Estimates for ideal, clean interfaces

With surrogate r2SCAN+rVV10, we obtain for Zr5Al3C(0001)/BaS3(100) (remark: this method failed a lab check: work of separation) a work of separation of 3.53 J/m².